MgNi4Ag4Ir (P-3m1) was studied in ML-DFT-r2SCAN, where its elastic constant C44 equals 39 GPa. the Mo3Ga(111) [Pm-3n]/Na2PtO2(011) [Immm] interface was studied in ML-r²SCAN+rVV10, where its d_min (film–substrate) equals 2.0 Å. CoGaO3 (R-3) was studied in ML-r²SCAN+U, where its F_vib including zero-point energy at 200 K equals 74 meV/atom. Within ML-DFT-r2SCAN, PdRu4Ga3 (R-3m) is found to have an ε″(633 nm) of 19. Al2AsP (Pmc21) was studied in ML-r²SCAN+rVV10, where its predicted minimum direct band gap with spin-orbit coupling equals 1.9 eV. SrNbO4 (P-1) was studied in ML-r²SCAN+rVV10, where its gravimetric heat capacity at constant volume (298 K) equals 0.47 J/(g K). BeZn(SO3)2 (P2_1/c) was studied in ML-DFT-r2SCAN, where its Debye sound velocity vD equals 3.2 km s⁻¹. CeY2I6O12 (I4) was studied in ML-DFT-r2SCAN, where its longitudinal sound velocity equals 3.7 km s⁻¹. Ra6P7S20 (P3_112) was studied in ML-r²SCAN+rVV10 and r²SCAN, where its maximum thickness-shear-mode (TSM) coupling coefficient k² equals 1 %. Ca2Ag3GaAl4 (P-4m2) was studied in ML-DFT-r2SCAN, where its optical reflectivity R at 650 nm equals 64 %. SmV2O6(IO3) (Pbcm) was studied in ML-r²SCAN shifted to the HSE06 gap, where its refractive index n in the crystallographic c direction at λ = 589 nm equals 2.2. Within ML-DFT-r2SCAN, Li2CuAl3Ge6N12 (Pc) is found to have a log-log slope of magnetic moment versus volume of 0.2.